Learned estimates of DFT results for materials that may not exist (not simulated directly)

monoclinic As2BRb3 (C2/c, no. 15), (110) face, from the bulk band edges; ML-r²SCAN+rVV10; valence band maximum below the vacuum level 3.00 eV
orthorhombic AgHgO4P (Fdd2, no. 43), (100) face, from the bulk band edges; ML-DFT-HSE06; valence band maximum below the vacuum level 7.37 eV
tetragonal AgGdO4Ti (P4/nmm, no. 129), (001) face, from the bulk band edges; ML-DFT-HSE06; valence band maximum below the vacuum level 6.37 eV
Gd2OS2 (P4/nmm), (100) surface, from the bulk band edges; ML-DFT-HSE06; valence band maximum below the vacuum level 5.49 eV
trigonal Mg9Mo6O40Ti8 (P-3, no. 147), (21-30) face, from the bulk band edges; ML-r²SCAN+U; valence band maximum below the vacuum level 5.61 eV
monoclinic H6N3NaSr (P2_1/c, no. 14), (010) face, from the bulk band edges; ML-DFT-HSE06; valence band maximum below the vacuum level 4.68 eV
monoclinic MgP2 (P2_1/c, no. 14), (011) face, from the bulk band edges; ML-DFT-HSE06; valence band maximum below the vacuum level 5.01 eV
tetragonal dialuminum trisulfide, (112) face, from the bulk band edges; ML-DFT-r2SCAN; valence band maximum below the vacuum level 6.45 eV